Y14MgMnO23 (space group P4bm) / ML-DFT-HSE06 / ε_∞ 3.54
triclinic K₂CuTaS₄ (space group P-1, No. 2) / ML-r2SCAN and r2SCAN+rVV10 / ε_∞ 4.14
orthorhombic Sc₂ZrMoN₄ (space group Pmmn, No. 59) / ML-DFT-r2SCAN / ε_∞ 16.1
monoclinic CaAgBiSe₃ (space group P2₁/m, No. 11) / ML-DFT-r2SCAN / ε_∞ 9.6
Li3GaThO5 (space group Pna21) / ML-DFT-HSE06 / ε_∞ 3.32
tetragonal Mg₁₅BeSi₁₆As₃₂ (space group P-4, No. 81) / ML-DFT-r2SCAN / r2SCAN-calculated ε_inf 8.9
orthorhombic FeHfF₆ (space group Immm, No. 71) / ML-r2SCAN+U and HSE06 / ε_∞ 2.01
α-MnSO₄ / ML-DFT-HSE06 / ε_∞ 2.71
tetragonal Sr₂PoSe (space group P4/nmm, No. 129) / ML-DFT-r2SCAN / r2SCAN-calculated ε_inf 5.55
orthorhombic Y₂Ti₃O₉ (space group Pmc2₁, No. 26) / ML-DFT-r2SCAN / r2SCAN-calculated ε_inf 5.52
tetragonal Ag₈TiSe₆ (space group P-42₁m, No. 113) / ML-DFT-r2SCAN / r2SCAN-calculated ε_inf 9.3
triclinic LiAlTe₂O₆·H₂O (space group P1, No. 1) / ML-DFT-HSE06 / ε_∞ 3.33
tetragonal Ag₂BeSiSe₄ (space group I-4, No. 82) / ML-r2SCANh / ε_∞ 6.43
orthorhombic KNaS (space group Pnma, No. 62) / ML-DFT-r2SCAN / r2SCAN-calculated ε_inf 3.33
C2H5LiO2 (space group Pbca) / ML-r2SCAN+rVV10 and HSE06 / ε_∞ 2.21
monoclinic SrMo₄Se₄O₄ (space group P2₁/c, No. 14) / ML-DFT-r2SCAN / ε_∞ 9.8
monoclinic Cd₂Mg₂TeSe₃ (space group C2, No. 5) / ML-r2SCANh / ε_∞ 5.23
orthorhombic LiY₂NaSe₄ (space group Pmc2₁, No. 26) / ML-DFT-r2SCAN / r2SCAN-calculated ε_inf 5.59
monoclinic ZnCdHg₆Te₈ (space group P2₁, No. 4) / ML-DFT-HSE06 / ε_∞ 10.3
orthorhombic Li₈Cu₂Te₃S₂ (space group Cmc2₁, No. 36) / ML-DFT-HSE06 / ε_∞ 5.30
monoclinic Tl₂Ni(SeO₄)₂·6H₂O (space group P2₁/c, No. 14) / ML-DFT-HSE06 / ε_∞ 2.72
B-type Tm₂O₃ / ML-HSE06, on the structure from r2SCAN / ε_∞ 3.84
hexagonal BaZrGe₃O₉ (space group P-6c2, No. 188) / ML-DFT-r2SCAN / ε_∞ 3.12
tetragonal InAlSi₂O₆ (space group I4₁/a, No. 88) / ML-r2SCAN+U / ε_∞ 2.79